{"compound": "HfMg2Sn2", "space_group": "Pmmn", "method": "ML-DFT (r2SCAN)", "plasma frequency [eV]": 3.5}
{"compound": "HgSb2", "space_group": "P43212", "method": "ML-DFT (r2SCAN)", "hole mass [m_e]": 0.4}
{"compound": "LiNiGaO3", "space_group": "Cmc21", "method": "ML-DFT (r2SCAN)", "mean electron effective mass [m_e]": 0.5}
{"compound": "RuW3B4", "space_group": "Pmm2", "method": "ML-DFT (PBEsol)", "predicted band gap [eV]": 0.0}
{"compound": "CaMn(SO4)2", "space_group": "C2/m", "method": "ML-r2SCAN+U", "predicted band gap [eV]": 5.1}
{"compound": "YCdS2Cl", "space_group": "Pnma", "method": "ML-r2SCAN+rVV10, averaged at 300 K", "mean hole mass [mₑ]": 1.4}
{"compound": "Sr0.5Ca0.5Hf0.25Sn0.75O3/SrSnO3 heterostructure, coherently strained to (001)-oriented PrScO3", "method": "an ML model of a dielectric-dependent hybrid with spin–orbit coupling", "remark": "this method failed a lab check", "electron barrier from the first layer into the second [eV]": -1.0}
{"compound": "As10Ge7Si83 glass", "method": "ML-r2SCAN+D3", "remark": "a learned potential made the glass", "formation energy [eV/atom]": -0.4}
{"compound": "a-SiO2/a-HfO2 interface with Ga–Tc oxide interlayer (cation ratio 75:25)", "method": "ML-DFT (r2SCAN)", "remark": "a learned potential made the glass; this method failed a lab check; the HfO2 is largely crystalline", "threshold shift [V]": 0.02}
{"compound": "KLiInO3", "space_group": "P21/m", "method": "ML-r2SCAN+rVV10", "mean electron effective mass [m_e]": 2.7}
{"compound": "HfSn3O8", "space_group": "Pmmm", "method": "ML-r2SCANh", "formation energy [eV/atom]": -2.3}
{"compound": "YCoPO", "space_group": "P4/nmm", "method": "ML-DFT (PBEsol)", "phonon-limited resistivity at 300 K [μΩ cm]": 28}